Estimates, from a fitted model

The reference value for the ML-estimated static relative permittivity of NaSrNdGe3O9 is 10. The reference value for the ML-estimated static relative permittivity of Ba2CaSi2O7 is 11. The reference value for the ML-estimated static relative permittivity of GdPrO3 is 29. The reference value for the ML-estimated static relative permittivity of Ti2Al2CuH4O10 is 10.